# Neural-network predictions (not simulated directly)

an ML model of a dielectric-dependent hybrid + SOC predicts that the KSbO3/NaSbO3 heterojunction, strained to SrTiO3 (001) (remark: this method failed a lab check) has a valence band offset of KSbO3 with respect to NaSbO3 of 0.43 eV.